Properties predicted by machine learning for possibly hypothetical materials (not calculations)

orthorhombic MgGeN₂ (010) with a tetragonal Nb₅Te₄ (100) overlayer by ML-r²SCAN+rVV10 with HSE06 band edges (remark: this method failed a lab check) => Schottky barrier to the conduction band 1.83 eV
cubic TlBr (100) with an α-W (110) overlayer by ML-r²SCAN+rVV10 with HSE06 band edges (remark: this method failed a lab check) => Schottky barrier to the conduction band 0.42 eV
cubic BAs (110) with a cubic Ir (100) overlayer by ML-r²SCAN+rVV10 with HSE06 band edges (remark: this method failed a lab check) => Schottky barrier to the conduction band 1.31 eV
cubic BeS (110) with a hexagonal Cr₂AlC (0001) overlayer by ML-r²SCAN+rVV10 with HSE06 band edges (remark: this method failed a lab check) => Schottky barrier to the conduction band 1.24 eV
orthorhombic PdSe₂ (001) with a fcc Cu (111) overlayer by ML-r²SCAN+rVV10 with HSE06 band edges (remark: this method failed a lab check) => Schottky barrier to the conduction band 0.30 eV
scheelite-type SrZnF₄ (001) with a cubic Fe₃O₄ (100) overlayer by ML-r²SCAN+rVV10 with HSE06 band edges (remark: this method failed a lab check) => Schottky barrier to the conduction band 1.66 eV
orthorhombic MgTi₂O₅ (001) with a tetragonal CuAl₂ (101) overlayer by ML-r²SCAN+rVV10 with HSE06 band edges (remark: this method failed a lab check) => Schottky barrier to the conduction band 0.49 eV
Fm-3m Pb(110) on Pmn21 Cu2HgSiSe4(010) by ML-r²SCAN+rVV10 with HSE06 band edges (remark: this method failed a lab check) => Schottky barrier to the conduction band 0.03 eV
Fm-3m TiN(100) on Cmc21 Ge2N2O(110), fit 2 by ML-r²SCAN+rVV10 with HSE06 band edges (remark: this method failed a lab check) => Schottky barrier to the conduction band 1.41 eV
cubic SrTiO₃ (100) with a cubic BaMoO₃ (100) overlayer by ML-r²SCAN+rVV10 with HSE06 band edges (remark: this method failed a lab check) => Schottky barrier to the conduction band 0.35 eV
cubic CaF₂ (111) with a hexagonal Ti₂GaC (0001) overlayer by ML-r²SCAN+rVV10 with HSE06 band edges (remark: this method failed a lab check) => Schottky barrier to the conduction band 2.05 eV
tetragonal Ba₂ZnN₂ (110) with a CsCl-type SmRh (111) overlayer by ML-r²SCAN+rVV10 with HSE06 band edges (remark: this method failed a lab check; 4f levels left out) => Schottky barrier to the conduction band 0.00 eV
hexagonal WS₂ (0001) with an orthorhombic CoGe₂ (110) overlayer by ML-r²SCAN+rVV10 with HSE06 band edges (remark: this method failed a lab check) => Schottky barrier to the conduction band 0.64 eV
α-CdP₂ (100) with a tetragonal Hf₃Te₂ (001) overlayer by ML-r²SCAN+rVV10 with HSE06 band edges (remark: this method failed a lab check) => Schottky barrier to the conduction band 1.53 eV
chalcopyrite AgInTe₂ (001) with a cubic Nb₃Pt (100) overlayer by ML-r²SCAN+rVV10 with HSE06 band edges (remark: this method failed a lab check) => Schottky barrier to the conduction band 0.36 eV
I4/mmm VNi3(112) on Cmcm AgCuS(010) by ML-r²SCAN+rVV10 with HSE06 band edges (remark: this method failed a lab check) => Schottky barrier to the conduction band 0.42 eV